Approximate values from a learned model for possibly hypothetical materials

| compound | symmetry | theory | formation energy from the elements [eV/atom] |
|---|---|---|---|
| Au₄MgPd₇ | P1̄ | ML-r2SCAN meta-GGA | -0.23 |